Estimated by a model fitted to DFT

| Compound | Theory | Separation work [J m⁻²] |
|---|---|---|
| film of P-3m1 zirconium ditelluride (0001) on Pm-3m scandium trialuminide (100) | surrogate r2SCAN+rVV10 | 0.8 |